At the ML-r2SCAN meta-GGA level, La$_3$AsS$_3$ in P2$_1$3 shows a predicted band gap of 1.5 eV.